Values estimated by a neural network for real and hypothetical materials:

crystal & functional & interface energy [J/m²] \\
\hline
BAs(110)/RuZn3 interface & ML-r2SCAN & 1.27 \\
β-Ga2O3(001)/TiRu interface & ML-r2SCAN & -0.61 \\
GaN(0001)/V2H interface & ML-r2SCAN & -0.11 \\
InGaP2(001)/ScPd interface & ML-r2SCAN & -0.30 \\